Q: What does ML-r2SCAN meta-GGA give for hexagonal Ga₂BP₃O₁₂ in P6₃/m, #176 (T/K = 300)?
A: The lattice thermal conductivity without isotope scattering is 5 W m⁻¹ K⁻¹.

Task: estimate the ML-r²SCAN+rVV10 result for SnGeSe2 in Pmc21.
Answer: Tr(κ_L)/3 of the isotopically pure material at 300 K (BTE, r2SCAN functional) 2.1 W m⁻¹ K⁻¹

Task: estimate the ML-r2SCAN meta-GGA result for BaAgScTe2Se in Cmcm (temperature: 300).
Answer: Tr(κ_L)/3 of the isotopically pure material at 300 K (BTE, r2SCAN functional) 1.5 W m⁻¹ K⁻¹

Q: What does ML-r2SCAN meta-GGA give for orthorhombic PbB₄O₇ in Cmcm, #63?
A: The Tr(κ_L)/3 of the isotopically pure material at 300 K (BTE, r2SCAN functional) is 10 W m⁻¹ K⁻¹.

Q: What does ML-r2SCAN meta-GGA give for tetragonal SnBe₂GeP₄ in I4̄, #82?
A: The Tr(κ_L)/3 of the isotopically pure material at 300 K (BTE, r2SCAN functional) is 45 W m⁻¹ K⁻¹.

Q: What does ML-r²SCAN+rVV10 give for tetragonal In₇Sr₆As₃P₁₄ in P4/mbm, #127 (T/K = 300)?
A: The lattice thermal conductivity without isotope scattering is 1.5 W m⁻¹ K⁻¹.

Task: estimate the ML-r²SCAN+rVV10 result for triclinic AuZnLa₂RbSe₅ in P1̄, #2 (T/K = 300).
Answer: lattice thermal conductivity without isotope scattering 0.7 W m⁻¹ K⁻¹

Q: What does ML-r2SCAN meta-GGA give for orthorhombic SrSi₂Rh₂O₈ in Pnma, #62 (T/K = 300)?
A: The lattice thermal conductivity without isotope scattering is 6 W m⁻¹ K⁻¹.

Q: What does ML-r²SCAN+rVV10 give for tetragonal zinc chloride ZnCl₂ in P4̄m2, #115 (temperature: 300)?
A: The Tr(κ_L)/3 of the isotopically pure material at 300 K (BTE, r2SCAN functional) is 3.0 W m⁻¹ K⁻¹.

Q: What does ML-r2SCAN meta-GGA give for orthorhombic rubidium thallium fluoride RbTlF₄ in Pmmn, #59?
A: The Tr(κ_L)/3 of the isotopically pure material at 300 K (BTE, r2SCAN functional) is 1.0 W m⁻¹ K⁻¹.

Task: estimate the ML-r²SCAN+rVV10 result for orthorhombic strontium cadmium antimonide Sr₂CdSb₂ in Pnma, #62 (T/K = 300).
Answer: lattice thermal conductivity without isotope scattering 0.9 W m⁻¹ K⁻¹

Task: estimate the ML-r2SCAN meta-GGA result for LaZnB5O10 in P21/c (at 300 K).
Answer: lattice thermal conductivity without isotope scattering 5 W m⁻¹ K⁻¹

Task: estimate the ML-r²SCAN+rVV10 result for LiSiC2 in I41/a (temperature: 300).
Answer: Tr(κ_L)/3 of the isotopically pure material at 300 K (BTE, r2SCAN functional) 12 W m⁻¹ K⁻¹

Task: estimate the ML-r²SCAN+rVV10 result for MoB2Se4 in R3m (temperature: 300).
Answer: Tr(κ_L)/3 of the isotopically pure material at 300 K (BTE, r2SCAN functional) 63 W m⁻¹ K⁻¹

Task: estimate the ML-r2SCAN meta-GGA result for CdGaAlS4 in I-4 (at 300 K).
Answer: lattice thermal conductivity without isotope scattering 7 W m⁻¹ K⁻¹

Task: estimate the ML-r²SCAN+U result for orthorhombic cadmium calcium cobalt fluoride CdCaCoF₇ in Pnma, #62 (T/K = 300).
Answer: lattice thermal conductivity without isotope scattering 1.3 W m⁻¹ K⁻¹

Task: estimate the ML-r²SCAN+U result for PbGaO(AlO3) in Pnma (at 300 K).
Answer: lattice thermal conductivity without isotope scattering 5 W m⁻¹ K⁻¹

Q: What does ML-r2SCAN meta-GGA give for monoclinic HgCd₆Zn₃CaO₁₁ in P2/m, #10 (temperature: 300)?
A: The Tr(κ_L)/3 of the isotopically pure material at 300 K (BTE, r2SCAN functional) is 3.2 W m⁻¹ K⁻¹.

Task: estimate the ML-r2SCAN meta-GGA result for ZnCdSe2 in I-42d (temperature: 300).
Answer: Tr(κ_L)/3 of the isotopically pure material at 300 K (BTE, r2SCAN functional) 6 W m⁻¹ K⁻¹

Task: estimate the ML-r2SCAN meta-GGA result for LiSnAlO3 in Imm2 (temperature: 300).
Answer: Tr(κ_L)/3 of the isotopically pure material at 300 K (BTE, r2SCAN functional) 10 W m⁻¹ K⁻¹

Q: What does ML-r2SCAN meta-GGA give for tetragonal YBa₂O₃F in P4/nmm, #129 (T/K = 300)?
A: The lattice thermal conductivity without isotope scattering is 1.8 W m⁻¹ K⁻¹.

Q: What does ML-r2SCAN meta-GGA give for triclinic samarium chromium molybdenum oxide Sm₂CrMoO₉ in P1, #1?
A: The Tr(κ_L)/3 of the isotopically pure material at 300 K (BTE, r2SCAN functional) is 1.5 W m⁻¹ K⁻¹.

Q: What does ML-r²SCAN+U give for trigonal cobalt manganese neptunium oxide CoMnNpO₆ in P3̄1c, #163 (T/K = 300)?
A: The lattice thermal conductivity without isotope scattering is 9 W m⁻¹ K⁻¹.

Task: estimate the ML-r²SCAN+rVV10 result for hexagonal InLa₃SiTe₇ in P6₃, #173 (T/K = 300).
Answer: lattice thermal conductivity without isotope scattering 0.8 W m⁻¹ K⁻¹

Task: estimate the ML-r²SCAN+rVV10 result for CsLiZrTe3 in Cmc21 (temperature: 300).
Answer: Tr(κ_L)/3 of the isotopically pure material at 300 K (BTE, r2SCAN functional) 0.9 W m⁻¹ K⁻¹

Q: What does ML-r2SCAN meta-GGA give for hexagonal cesium zinc phosphide CsZnP in P6₃/mmc, #194 (T/K = 300)?
A: The lattice thermal conductivity without isotope scattering is 4 W m⁻¹ K⁻¹.

Q: What does ML-r²SCAN+rVV10 give for tetragonal zinc mercury telluride ZnHgTe₂ in I4̄2m, #121?
A: The Tr(κ_L)/3 of the isotopically pure material at 300 K (BTE, r2SCAN functional) is 1.1 W m⁻¹ K⁻¹.

Q: What does ML-r²SCAN+rVV10 give for cubic sodium tin antimonide Na₈SnSb₄ in Fd3̄m, #227 (T/K = 300)?
A: The lattice thermal conductivity without isotope scattering is 0.9 W m⁻¹ K⁻¹.

Q: What does ML-r2SCAN meta-GGA give for monoclinic C₈H₁₆N₂O₄ in P2₁, #4?
A: The Tr(κ_L)/3 of the isotopically pure material at 300 K (BTE, r2SCAN functional) is 1.8 W m⁻¹ K⁻¹.

Task: estimate the ML-r2SCAN meta-GGA result for rhombohedral Ga₁₇SiTcN₁₉ in R3̄, #148 (temperature: 300).
Answer: Tr(κ_L)/3 of the isotopically pure material at 300 K (BTE, r2SCAN functional) 25 W m⁻¹ K⁻¹

Task: estimate the ML-r2SCAN meta-GGA result for PbSiO4 in P-1 (temperature: 300).
Answer: Tr(κ_L)/3 of the isotopically pure material at 300 K (BTE, r2SCAN functional) 4 W m⁻¹ K⁻¹

Task: estimate the ML-r²SCAN+rVV10 result for cubic BeMg₂AsSe₃ in P2₁3, #198 (temperature: 300).
Answer: Tr(κ_L)/3 of the isotopically pure material at 300 K (BTE, r2SCAN functional) 4 W m⁻¹ K⁻¹